Estimates, from a fitted model

ML-estimated bulk modulus K [gigapascals]
SrAuO₂: 95
PS₃N₂F₁₅ (P2₁/c, No. 14): 8.3
Mn₄GdP₂: 102
Tb₂Si₄N₆C: 161
Be3Bi2: 60
CaCuAu₂: 85
LaHf₁₂: 95
Cs₅AsO₅: 25.1
Yb₄S₁₂Pb₃: 54
AgFeH₄: 63
SrZnOSe: 65
Mg₀.₉₇₅In₀.₁₀₂Si₀.₇₃₇₆Ge₀.₁₈₄₄O₂.₉₇₄: 147
RbCoF₄: 43.0
PrMgIn: 53
Mg₁₂Be₁₇O₂₉: 184
Ta₀.₉₂Te₀.₀₈O₀.₉₈: 226
Li8CeSe6: 38.0
EuSn: 39.1
Cd₀.₉₅Fe₀.₀₅Cl (F4̄3m, No. 216): 35.1
Sr₀.₃Ce₀.₇Ir₂: 184
Ca₄Nb₂O₉: 128
KYW1.9Mo0.1O8: 105
SH2NaF5 (P21): 16.3
TbCr₃Sb₃P: 85